Estimates, from a fitted model

For each compound: ML-estimated lattice constant a [Å]; ML-estimated atomic volume [Å³/atom]
Cs₀.₄₉Rb₁.₅₁ (Im3̄m, cubic), 6.8 96
Tb₂.₂AlSe₀.₈N₀.₉₄O₀.₀₅₅ (Pm3̄m, cubic), 4.34 20.0
Gd₂Sc₃Si₄ (P4₁2₁2, tetragonal), 7.6 21
Ca₄.₂Ba₁.₈MnN₅ (P6₃/mcm, hexagonal), 8.0 19.3
LaAs₄Cd₂ (I4/mmm, tetragonal), 8.0 24
YbGa₃B₄O₁₂ (R32, rhombohedral), 8.6 9.4
Ca4Ir (I41/amd), 8.1 35
K2Sr2S3O12 (P213), 9.1 14.4